Estimated by a model fitted to DFT

We ran ML-HSE06 on S on the O site complexed with a H interstitial in bixbyite indium sesquioxide and found that its association energy (energy released on pairing) for S_O[6+] + H_i[+] -> (S_O–H_i)[7+] is -1.63 eV.

When Cl on the O site complexed with Mg on the Si site in disilicon dinitride oxide (Cmc21) is calculated with surrogate HSE06 (remark: shallow levels aren't counted), the trap depth Ec − Et (3−/−) is 0.67 eV.

We ran estimated HSE06 on a substitutional In atom complexed with a substitutional Te atom in diamond-cubic germanium and found that its association energy (energy released on pairing) for In_Ge[−] + Te_Ge[2+] -> (In_Ge–Te_Ge)[+] is 0.89 eV.

We ran ML-estimated HSE06 on B on the Hf site complexed with a Ni interstitial in ferroelectric orthorhombic hafnium dioxide and found that its association energy (energy released on pairing) for n-type limit, EF = Ec is 0.76 eV.

We ran ML-predicted HSE06 on Ga on the N site complexed with O on the N site in beta-silicon nitride and found that its association energy (energy released on pairing) for Ga_N[0] + O_N[+] -> (Ga_N–O_N)[+] is 0.51 eV.

We ran surrogate HSE06 on I on the N site complexed with Sn on the Al site in wurtzite aluminum nitride and found that its association energy (energy released on pairing) for I_N[0] + Sn_Al[−] -> (I_N–Sn_Al)[−] is 1.06 eV.

We ran ML-estimated HSE06 on Re on the Zn site complexed with a Na interstitial in wurtzite zinc(II) oxide (P63mc) (remark: shallow levels aren't counted) and found that its trap depth Ec − Et (2+/3+) is 1.06 eV.

When Al on C's site next to interstitial N in 4H-SiC (P63mc) is calculated with surrogate HSE06, the association energy (energy released on pairing) for Al_C[2+] + N_i[+] -> (Al_C–N_i)[3+] is 1.61 eV.